Estimated by a model fitted to DFT

| crystal | system | theory | activation energy for migration [eV] |
|---|---|---|---|
| polar orthorhombic HfO2 | 0 state of Fe substituting Hf and migrating via a Hf vacancy | ML-estimated r2SCAN | 2.74 |